Estimated by a model fitted to DFT

Calculations on the (Ta_Cd + H_i) complex in CdTe with ML-HSE06 yield an association energy (isolated defects minus complex) for (Ta_Cd-H_i)⁺² from Ta_Cd⁺¹ + H_i⁺¹ of -0.17 eV.
With estimated HSE06, we obtain for N on C's site next to interstitial Co in 4H-SiC (P63mc) an association energy (isolated defects minus complex) for neutral pair from neutral constituents of 1.07 eV.
With ML-estimated HSE06, we obtain for the (Sc_Hf + Si_Hf) complex in monoclinic HfO2 (remark: shallow levels aren't counted) an acceptor ionization energy (0/-1) of 0.98 eV.
With ML-HSE06, we obtain for the (Mo_Cu + Cl_i) complex in cuprite (Cu2O) an association energy (isolated defects minus complex) for neutral pair from neutral constituents of 1.55 eV.